Q: What does ML-r2SCAN+rVV10 with HSE06 band edges give for a cubic CaF2(110)/tetragonal HfO2(001) junction?
A: The valence band offset ΔE_v (positive if lower in HfO2) is -1.9 eV.

Task: estimate the ML-r2SCAN+rVV10 with HSE06 band edges result for an orthorhombic P(010)/monoclinic Lu2SiO5(10-1) junction.
Answer: valence band offset ΔE_v (positive if lower in Lu2SiO5) 3.8 eV